{"compound": "a-Si0.97Ca0.03O1.244N0.484", "method": "ML-r2SCAN+rVV10", "remark": "a learned potential made the glass", "ρ [g/cm^3]": 2.51}
{"compound": "amorphous 87Lu2O3·13Ta2O5", "method": "ML-r2SCAN+rVV10", "remark": "a learned potential made the glass", "ρ [g/cm^3]": 9.23}
{"compound": "amorphous 67.5BaO·32.5Ta2O5", "method": "ML-r2SCAN+rVV10", "remark": "a learned potential made the glass", "ρ [g/cm^3]": 6.52}
{"compound": "amorphous Se71Ga29 oxide", "method": "ML-r2SCAN+rVV10", "remark": "a learned potential made the glass", "ρ [g/cm^3]": 4.22}